These calculated values have been blurred a little, so none is exact.

Within approximate hybrid DFT (HSE06), the barrier to long-range migration in three dimensions for interstitial hydrogen (H_{i}) diffusion in HfSiO4 (I41/amd, no. 141, zircon-type, q=-1) comes to about 0.66 eV.
Using approximate hybrid DFT (HSE06), we find that the barrier to long-range migration in three dimensions for interstitial zinc (Zn_{i}) diffusion in Ge (Fd-3m, no. 227, diamond-cubic, q=+2) is about 0.83 eV.
Next is Zr migration by the interstitial mechanism in Y3Al5O12 (Ia-3d, garnet, charge +4) (remark: In r2SCAN a form with the displaced host atom further from the guest, or the host further rearranged, lies up to 0.2 eV below the lowest compact form), where approximate hybrid DFT (HSE06) puts the barrier to long-range migration in three dimensions at 1.53 eV.
If approximate hybrid DFT (HSE06) is used for diffusion of the C_{Si}-V_{Si} complex in Si (Fd-3m, no. 227, diamond-cubic, q=0, unpaired electrons: 2) (remark: If the spin changes on the way, to 0 unpaired electrons, the barrier in r2SCAN could be as low as 2.46 eV; If the spin changes on the way, to 0 unpaired electrons, the barrier in HSE06 could be as low as 2.37 eV), the resulting barrier to long-range migration in three dimensions is 2.51 eV.
Note on interstitial fluorine (F_{i}) diffusion in SiC (P63mc, no. 186, 4H, q=-1): E_mig within the (0 0 1) plane with approximate DFT (r2SCAN) is about 2.8 eV.
The table lists the approximate DFT (r2SCAN) migration energy barrier along the [1 -1 -1] direction for interstitial copper (Cu_{i}) diffusion in Y3Al5O12 (Ia-3d, no. 230, garnet, q=+2, unpaired electrons: 1) as 0.2 eV.
